Predictions of a model fitted to DFT for possibly hypothetical materials (not calculations):

When La$_{13.2}$Ta$_{13.2}$Hf$_{5.1}$Al$_{2.4}$O$_{66.3}$ glass is calculated with ML-r2SCAN+rVV10 (remark: a learned potential made the glass), the material density is 7.30 g/cm3. We ran ML-r2SCAN+rVV10 on two-layer CoMgTe$_4$ (remark: this method failed a lab check) and found that its work of separation W$_{sep}$ is 0.482 J/m². We ran ML-r2SCAN on CaO$_3$Zn$_2$ in Immm and found that its static dielectric constant is 25.6. We ran ML-r2SCAN and HSE06 on AcHfKO$_4$ in I4mm and found that its clamped-ion dielectric permittivity ε(∞) is 3.65. When crystalline Nb3W on amorphous ZrO2 is calculated with ML-r2SCAN (remark: a learned potential made the glass; this method failed a lab check), the effective work function (EWF) is 3.72 eV. We ran ML-r2SCAN on SrPdPt in P-3m1 and found that its ρ(300 K) is 35.7 μΩ cm. We ran ML-r2SCAN with HSE06 band edges on the hydrogen interstitial in Ac$_3$InO$_6$ in Cmc2$_1$ (at the allowed chemical potentials that minimize its formation energy) (remark: further charges may be stable) and found that its formation energy ΔE$_f$ with the Fermi level at the center of the bandgap is 0.06 eV. We ran ML-HSE06 on a nitrogen-on-oxygen substitution in Ga$_4$GeO$_8$ in C2/m (remark: further charges may be stable) and found that its acceptor level (0/-1) above E$_v$ is 2.31 eV. When Si$_{18.4}$Al$_{12.8}$Hf$_{4.3}$O$_{64.5}$ glass is calculated with ML-r2SCAN+rVV10 (remark: a learned potential made the glass), the material density is 3.32 g/cm3. When Pnma Sb2S3(100) on C2/c ZrMo2O8(001) is calculated with ML-r2SCAN+rVV10 with HSE06 band edges, the valence band offset ΔE$_v$ (positive if lower in the substrate) is 2.82 eV. When O$_4$Sc$_6$Se$_4$Zr in P4mm is calculated with ML-r2SCAN, the bulk modulus B$_0$ is 110 GPa. When AgAs$_9$Au$_2$Ga$_6$Ni$_3$ in Cmcm is calculated with ML-r2SCAN+rVV10, the bulk modulus B$_0$ is 92 GPa.